ML estimates for possibly hypothetical materials:

## trigonal LaScO2(TiN2) (space group P3m1)
ML-r²SCAN results
static relative permittivity: 91

## monoclinic Nd4As3PSe9S3 (space group P21/c)
ML-r2SCAN and HSE06 results
static relative permittivity: 13.6

## ZnF2 (space group P42/mnm)
ML-r²SCAN results
static relative permittivity: 7.6

## triclinic C2H4CuN8O2 (space group P-1)
ML-r2SCAN and r2SCAN+rVV10 results
static relative permittivity: 5.01

## orthorhombic SrGaCl5 (space group P212121)
ML-r²SCAN results
static relative permittivity: 6.7

## orthorhombic BaSr2Be4Si4B4O21 (space group Pmn21)
ML-r²SCAN results
static relative permittivity: 8.8

## CsRbCl2F2 (space group I4mm)
ML-r²SCAN results
static relative permittivity: 7.5

## triclinic Al2Hf2O7 (space group P-1)
ML-HSE06 results
static relative permittivity: 14.2

## tetragonal yttrium oxytelluride (space group I4/mmm)
ML-r²SCAN results
static relative permittivity: 23.6

## Mg12ZnCd2Se15 (space group Cmc21)
ML-r2SCANh results
static relative permittivity: 7.1

## monoclinic LiCoP2O7 (space group C2)
ML-r2SCAN+U and HSE06 results
static relative permittivity: 11.4

## monoclinic Ba2NbO(SbO4)2F (space group P21)
ML-r²SCAN results
static relative permittivity: 18.5

## BaNi2F6 (space group P-1)
ML-r2SCAN+U and HSE06 results
static relative permittivity: 7.3

## monoclinic LiZrOF3 (space group Pc)
ML-r2SCANh results
static relative permittivity: 12.2

## monoclinic NaBaP3O6N3H3 (space group C2/m)
ML-r²SCAN results
static relative permittivity: 7.1

## monoclinic Be2Ge3O8 (space group C2/m)
ML-r²SCAN results
static relative permittivity: 9.8

## Nd2Zr2O7 (space group Fd-3m)
ML-r²SCAN results
static relative permittivity: 33.6

## CrSnAsO6 (space group P42nm)
ML-r2SCAN+U and HSE06 results
static relative permittivity: 11.6

## kesterite Ag2ZnSiS4
ML-HSE06 results
static relative permittivity: 8.1

## triclinic MgTaNbO6 (space group P-1)
ML-r2SCANh results
static relative permittivity: 19.4

## Mg2ZnTe3 (space group Cc)
ML-r2SCAN+rVV10 results
static relative permittivity: 8.2

## tetragonal BaSr6Ca2O9 (space group I-42m)
ML-r2SCAN and r2SCAN+rVV10 results
static relative permittivity: 21.5

## monoclinic YCrSbO6 (space group Cc)
ML-r2SCAN+U and HSE06 results
static relative permittivity: 16.7

## Ba3MgW2O9 (space group C2)
ML-r2SCAN+U and HSE06 results
static relative permittivity: 22.1

## tetragonal Ca2IrH5 (space group I4mm)
ML-HSEsol results
static relative permittivity: 12.8

## rhombohedral KInSe2 (space group R-3m)
ML-r²SCAN results
static relative permittivity: 13.3

## InBiSe3 (space group P61)
ML-r2SCANh results
static relative permittivity: 24.1

## orthorhombic lithium iron orthosilicate (space group Pnma)
ML-r2SCAN, with HSE06's ε∞ results
static relative permittivity: 7.0

## cubic LiSc4AlSe8 (space group F-43m)
ML-r2SCANh results
static relative permittivity: 13.2

## tetragonal ordered Rb0.5K0.5NaSe (space group P4mm)
ML-r2SCAN and r2SCAN+rVV10 results
static relative permittivity: 7.3

## tetragonal Cs3NpBeF10 (space group P4/mmm)
ML-r²SCAN results
static relative permittivity: 6.8

## monoclinic LaLu15O16Se8 (space group Cm)
ML-r²SCAN results
static relative permittivity: 15.9